{"compound": "K3PuO4(OH)2·2H2O", "space_group": "P2_1/c, #14", "method": "ML-r2SCAN+U shifted to the HSE06 gap", "absorption threshold for vertical transitions at α = 1 μm⁻¹ [eV]": 3.92}
{"compound": "Ba5GeSb2", "space_group": "Pnma", "method": "ML-r2SCAN+rVV10 shifted to the HSE06 gap", "absorption threshold for vertical transitions at α = 1 μm⁻¹ [eV]": 0.94}
{"compound": "RbAg2UF6", "space_group": "R3, #146", "method": "ML-r2SCAN+U shifted to the HSE06 gap", "absorption threshold for vertical transitions at α = 1 μm⁻¹ [eV]": 2.33}
{"compound": "KSrSb", "space_group": "P4/nmm, #129", "method": "ML-r2SCAN+rVV10 shifted to the HSE06 gap", "absorption threshold for vertical transitions at α = 1 μm⁻¹ [eV]": 2.09}